Formula	Functional	Remark	Mass density [g cm⁻³]
amorphous Si68B23Ge9 oxide	ML-r2SCAN+rVV10	a learned potential made the glass	2.3
amorphous Zn51Ti29La20 oxide	ML-r2SCAN+rVV10	a learned potential made the glass	5.4
amorphous (Ta₂O₅)₀.₆₁₃(TiO₂)₀.₂₁(BaO)₀.₁₇₇	ML-r2SCAN+rVV10	a learned potential made the glass	7.0
amorphous As11Sr12Te52Se25	ML-r2SCAN+rVV10	a learned potential made the glass	5.3
amorphous (B₂O₃)₀.₃₅₁(GeO₂)₀.₆₄₉	ML-r2SCAN+rVV10	a learned potential made the glass	2.8
amorphous Si₀.₆₈Y₀.₂₃B₀.₀₉O₁.₃₃₈N₀.₃₃₅	ML-r2SCAN+rVV10	a learned potential made the glass	3.2
amorphous Si58Cu36Ti6 oxide	ML-r2SCAN+rVV10	a learned potential made the glass	3.1
amorphous B₀.₅₄Si₀.₄₆O₀.₆₂₇N₀.₇₃₆	ML-r2SCAN+rVV10	a learned potential made the glass	2.3